Values estimated by a neural network for known or invented materials

[ML-r2SCAN+rVV10] 53SiO2–47HfO2 glass (mol%) (remark: a learned potential made the glass): gravimetric density = 5.31 g/cm³
[ML-r²SCAN] amorphous SiO2/HfO2 interface modified by an oxide layer of 75 at.% Ga and 25 at.% Ca on a cation basis (remark: a learned potential made the glass; this method failed a lab check; the HfO2 is largely crystalline): ΔVt = -0.215 V
[an ML model of the study of a defect (r2SCAN, against HSE06's band edges, with one trapped carrier's self-interaction removed)] LaBi2O4Br (space group P21/c), erbium-on-bismuth substitution (remark: further charges may be stable): defect formation energy at mid-gap under the most favorable growth conditions = 0.70 eV
[ML-r²SCAN] BaCuRuO5(001) (space group P-1): E_surf = 0.52 J/m2
[ML-r²SCAN] Mg6RhGa2 (space group P-62m): plasma frequency ωp = 5.00 eV
[ML-r²SCAN] Co2NiB2Ru6Pt (space group I4/mmm): orientation-averaged linear expansion coefficient α(300 K) = 8.4 ppm/°C
[ML-r2SCAN+rVV10 with HSE06 band edges] LiTaO3(10−10) (lithium niobate type)–Pt(001) interface: electron injection barrier = 2.17 eV
[ML-r²SCAN] Ca3InAl3 (space group C2/m): plasma frequency ωp = 2.90 eV
[ML-r2SCAN+rVV10] Dy2SnI2 (space group R-3m), (0001) surface (remark: 4f levels left out): ionization energy = 4.25 eV
[ML-r²SCAN] Sc deposited on β-Ga2O3(001): γ_int = -6.56 J/m2
[ML-r2SCAN+rVV10] BaRh4Se8 (space group C2/m): orientation-averaged linear expansion coefficient α(300 K) = 9.0 ppm/°C
[ML-r2SCAN+rVV10] Si51P5Se44 glass (remark: a learned potential made the glass): tensile modulus = 34.9 GPa
[ML-r²SCAN] TiNbGe4 (space group F222): room-temperature resistivity = 25.6 μΩ·cm
[ML-r2SCAN+U] DyNiPtO4 (space group P21/c), at 300 K: kL (no isotope scattering) = 6.5 W/(m·K)
[ML-HSE06 on a learned potential's paths] ordered BeTe0.875Se0.125 (space group F-43m), selenium hopping between interstitial positions, path: the easiest: Em = 0.58 eV
[ML-r²SCAN] Sc2AgAl2 (space group C2/m): room-temperature resistivity = 51 μΩ·cm
[ML-r2SCAN+rVV10] 58.3SiO2–14.3Ga2O3–27.4SnO2 glass (mol%) (remark: a learned potential made the glass): gravimetric density = 3.79 g/cm³
[ML-r²SCAN] Ba2RuGa7 (space group P4mm): B0 = 58 GPa
[ML-r²SCAN] KBi4F13 (space group I-4): effective mass (holes) = 8.1 mₑ
[ML-r²SCAN] LaYSc2O6 (space group Immm): predicted VBM–CBM gap = 3.95 eV
[ML-r²SCAN] Er3LaS6(110) (space group Cmc21) (remark: 4f levels left out): ionization energy = 5.77 eV
[ML-r2SCAN+rVV10] RbNaHfS3 (space group C2/c): effective mass (holes) = 1.19 mₑ
[ML-DD-RSH-CAM] Pr2ScAlS2O4 (space group R-3), praseodymium interstitial (remark: further charges may be stable; 4f levels left out): (+/0) thermodynamic transition level above the valence band edge = 3.64 eV
[ML-r2SCAN+rVV10 with HSE06 band edges] monolayer Bi2Te3 supported on ZrC(100) (remark: this method failed a lab check): electron injection barrier = -0.75 eV
[ML-r²SCAN] amorphous La46Zr36In18 oxide (remark: a learned potential made the glass): ε(0) = 23.3
[ML-r2SCAN+rVV10] Ca8As5S (space group I-4) (remark: without LO-TO splitting): ω_max(Γ) = 263 cm-1
[ML-r2SCAN+rVV10] LiGaO2(100) (β-NaFeO2 type)–Mo(110) interface (remark: this method failed a lab check): work of interfacial separation per unit area = 2.51 J/m2
[ML-r2SCAN+D3] As33Si21Se22Te24 glass (remark: a learned potential made the glass): per-atom formation energy = -0.04 eV atom⁻¹
[ML-r²SCAN] MoV10 (space group Pmmn): predicted VBM–CBM gap = 0.00 eV
[ML-r2SCAN+rVV10] BaZnOS(010)/Si2CN4(100) (remark: this method failed a lab check): interface separation energy = 0.81 J/m2
[ML-r²SCAN] In (space group I4/mmm), Mg as a dilute alloying solute: enthalpy of dissolution of the solute from its elemental form = -0.02 eV
[ML-HSE06] 49.4SiO2–30.1MgO–14.5La2O3–6Al2O3 glass (mol%) (remark: a learned potential made the glass): predicted electronic band gap taking tail states into account = 5.60 eV